This document contains no calculations or measurements, only machine-learned estimates of what each named method would give. Some random noise has been added.

System: a defect pair of an Ag interstitial defect and Te substituting for O in tetragonal germanium dioxide; functional: ML-predicted HSE06; pair binding energy for neutral defects (> 0 is attractive): 0.1 eV.
For a pair made of bromine incorporated on the oxygen sublattice and silicon incorporated on the oxygen sublattice (Br_{O}–Si_{O}) in o-hafnium oxide (Pca21), the binding energy E_b for neutral defects (energy released on pairing) expected from ML-predicted HSE06 is 1.9 eV.
Question: For W_i-Cl_O in θ-alumina (C2/m), what is the binding energy Eb for neutral defects (positive means attraction) in ML-predicted HSE06? Answer: -0.8 eV.
Method: ML-predicted HSE06; property: binding energy (positive if they attract) (between neutral defects); structure: the Au_Cd-Au_Cd complex in cubic CdTe; value: 0.1 eV.
For the binding energy (positive = bound) for neutral pair from neutral constituents of the sodium–iron complex (Na_Si–Fe_i) in sinoite (disilicon dinitride oxide), ML-predicted HSE06 yields 8.96 eV.
Checked the ML-predicted HSE06 association energy (> 0 is attractive) for neutral defects for a complex of interstitial Na and a Bi atom occupying a S lattice site ($\mathrm{Na_{i}}$–$\mathrm{Bi_{S}}$) in cubic ZnS and got 2.6 eV.
Density functional theory with ML-predicted HSE06 puts the complex binding energy for neutral pair from neutral constituents (positive if bound) for a silver–hydrogen defect pair (Ag_i–H_i) in α-quartz germanium dioxide at 0.85 eV.
Next is interstitial Mo next to interstitial Ru in alpha-SnO (P4/nmm), where ML-predicted HSE06 puts the E$_{b}$ (energy cost of separating the pair) for neutral defects at 1.1 eV.
[ML-predicted HSE06] The association energy (isolated defects minus complex) for neutral pair from neutral constituents for the Crᵢ–V_B center in hexagonal BN is 8.58 eV.
The ML-predicted HSE06 functional places the association energy for neutral defects (positive if bound) for a complex of a S interstitial and O on the N site in h-boron nitride at about 4.54 eV.
The value we adopt for the ML-predicted HSE06 E_bind (neutral defects, isolated defects minus complex) of the Cl–Na complex (Cl_{i}–Na_{i}) in α-SnO is 0.64 eV.
ML-predicted HSE06 puts the complex binding energy (energy released on pairing) for neutral defects for Br_O-La_Hf in o-HfO2 (Pca2_1) at 4.6 eV.
According to ML-predicted HSE06, the binding energy for neutral defects (positive if bound) for a vacancy of O next to Hf on Mg's site in MgO (Fm-3m) equals about 1.71 eV.
Our ML-predicted HSE06 estimate of the binding energy of the complex for neutral pair from neutral constituents (energy released on pairing) for interstitial H next to interstitial O in MgO (Fm-3m) is about 5.1 eV.
ML-predicted HSE06 binding energy (positive if they attract) (between neutral defects) for a defect pair of a tungsten interstitial and a carbon vacancy (W_i–V_C) in 4H-carborundum (P63mc): 4.6 eV.
For a system consisting of interstitial Hf next to interstitial Na in rutile GeO2 (P42/mnm), the ML-predicted HSE06 binding energy (positive if they attract) (between neutral defects) is -0.27 eV.
The ML-predicted HSE06 number for the association energy (isolated defects minus complex) for neutral defects of La on Ga's site next to interstitial Cr in zinc-blende GaP (F-43m) is 0.81 eV.
For the binding energy (positive if they attract) (between neutral defects) for the palladium–cobalt complex (Pd<sub>i</sub>–Co<sub>i</sub>) in zinc-blende BAs, the ML-predicted HSE06 value is 1.2 eV.
